Machine-learning estimates, not calculations

We ran ML-r2SCAN+rVV10 on Fm-3m TbN (100) covered by P4/mmm MnGa (001) (remark: this method failed a lab check: work of separation) and found that its separation work is 2.45 J m⁻².